Estimated by a model fitted to DFT

* Ibam SiSe2(010) on I-43m Li3NbO4(100): ML-r2SCAN+rVV10 work per unit area to separate the interface into two free surfaces 0.27 J/m2
* hexagonal Ru(10-10) grown on hexagonal CdS(10-10): ML-r2SCAN+rVV10 (remark: this method failed a lab check: work of separation) work per unit area to separate the interface into two free surfaces 1.97 J/m2
* orthorhombic Cu3Ge(100) grown on chalcopyrite CuBS2(103): ML-r2SCAN+rVV10 (remark: this method failed a lab check: work of separation) work per unit area to separate the interface into two free surfaces 1.02 J/m2
* hexagonal NbAu2(10-10) grown on orthorhombic Mo2C(111): ML-r2SCAN+rVV10 work per unit area to separate the interface into two free surfaces 4.88 J/m2